formula & symmetry & system & functional & remark & result \\
\hline
bilayer InSb$_{2}$S$_{4}$Cl & - & - & ML-r2SCAN+rVV10 & this method failed a lab check & work of separation 0.412 J/m² \\
HfIr3 on BP(001) & - & - & ML-r2SCAN & - & interface energy 1.39 J/m² \\
Ta$_{2}$Se(001) (P4/nmm)/VFeSb(110) (F$\bar{4}$3m) stack & - & - & ML-r2SCAN+rVV10 with HSE06 band edges & this method failed a lab check & electron barrier 0.61 eV \\
In0.1875Al0.125Ga0.6875As/Al0.3125Ga0.6875As0.1875P0.8125 on InP(001) & - & - & ML-HSE06 + spin-orbit coupling & this method failed a lab check & hole barrier from the first layer into the second 0.19 eV \\
Re4Co8Al3Ge & R-3m & - & ML-r2SCAN & - & predicted band gap 0.00 eV \\
AlSi$_{3}$/amorphous Al$_{2}$O$_{3}$ interface & - & - & ML-r2SCAN & a learned potential made the glass; this method failed a lab check & effective work function 3.80 eV \\
(001) B$_{2}$Ba$_{2}$S$_{6}$Zn surface & C2/m & from the bulk band edges & ML-r2SCAN & - & ionization potential 5.18 eV \\
MgRh$_{2}$O$_{4}$ & Pmn2$_{1}$, No. 31 & - & ML-r2SCAN & - & predicted band gap 1.25 eV \\
cubic double perovskite Sr$_{2}$YIrO$_{6}$ & - & - & ML-r2SCAN & - & shear modulus 67 GPa \\
amorphous Al87Hf13 oxide & - & - & ML-r2SCAN with HSE06's shift & a learned potential made the glass; this method failed a lab check & predicted Tauc gap 5.94 eV \\
TaCoPd & Cmcm, No. 63 & - & ML-r2SCAN & - & formation energy -0.24 eV per atom \\
Pd(111)/single-layer ZrS$_{2}$ contact & - & - & ML-r2SCAN+rVV10 & - & unrelaxed work of separation 1.60 J/m² \\
Al$_{0.625}$Ga$_{0.375}$As–AlAs$_{0.9375}$P$_{0.0625}$ heterointerface, strained to GaAs (001) & - & - & ML-HSE06 + spin-orbit coupling & this method failed a lab check & electron barrier from the first layer into the second -0.23 eV \\
Hf$_{2}$CoB$_{2}$ & Immm, No. 71 & - & ML-r2SCAN & - & bulk modulus 208 GPa \\
amorphous S$_{0.54}$W$_{0.24}$Ge$_{0.22}$ & - & - & ML-r2SCAN with HSE06's shift & a learned potential made the glass; this method failed a lab check & predicted Tauc gap 1.83 eV \\
zirconium dialuminide (11$\bar{2}$2) & P6$_{3}$/mmc, No. 194 & - & ML-r2SCAN & - & work function 4.02 eV \\
Pt$_{3}$Sb$_{4}$Te$_{2}$ & P$\bar{6}$2m, No. 189 & - & ML-optB86b-vdW & - & predicted band gap 0.00 eV \\
Ca$_{2}$SiSe$_{4}$ (110) & I$\bar{4}$, No. 82 & - & ML-r2SCAN+rVV10 & - & ionization potential 5.47 eV \\
interface between Ni$_{3}$Sn$_{4}$ and ZnS(110) & - & - & ML-r2SCAN with HSE06 band edges & this method failed a lab check & electron barrier 1.58 eV \\
KNa$_{2}$AgBr$_{4}$ & Cc, No. 9 & - & ML-r2SCAN+rVV10 & - & hole mass 2.51 m_e \\
fcc copper & - & As at infinite dilution & ML-r2SCAN & - & heat of solution from its element 0.36 eV \\
amorphous As$_{0.55}$Te$_{0.33}$Ga$_{0.12}$ & - & - & ML-HSE06 & a learned potential made the glass & predicted gap without tail states 1.46 eV \\
amorphous Ge39Si32Ti26Sr3 oxide & - & - & ML-r2SCAN+rVV10 & a learned potential made the glass & Young's modulus 58 GPa \\
Ba$_{2}$ZnAs$_{2}$(010) (Ibam)/SrCaSi(100) (Pnma) heterojunction, coincidence cell 2 & - & - & ML-r2SCAN+rVV10 with HSE06 band edges & - & valence offset (film less substrate) -0.45 eV \\